Rough figures, taken from calculations and perturbed at random

Formula & Case & Method & Result \\
\hline
monoclinic HfO2 & complex formed by a Ti atom occupying a Hf lattice site and an interstitial Li atom & approximate DFT-HSE06 & pairing energy (energy cost of separating the pair) for Fermi level at the host's own trapped hole's level 0.5 eV \\
alpha-GaN & gallium–nitrogen divacancy & approximate DFT-HSE06 & ε(0/+) − E_v 1.21 eV \\